Estimated by a model fitted to DFT

Within estimated r²SCAN+rVV10, Pnma IrSi(010) on Cmcm Y3Ge4(001) is found to have a work of separation of 2.6 J/m².

Within estimated r²SCAN+rVV10, a TaO2(100)/Ba3SnO(111) stack is found to have a work of separation of 1.32 J/m².

Within estimated r²SCAN+rVV10, Fm-3m TaN(100) on Pna21 BeSiN2(010) (remark: this method failed a lab check: work of separation) is found to have a work of separation of 2.29 J/m².

an Y3Ge4(001)/Mg(0001) stack was studied in estimated r²SCAN+rVV10, where its work of separation equals 1.41 J/m².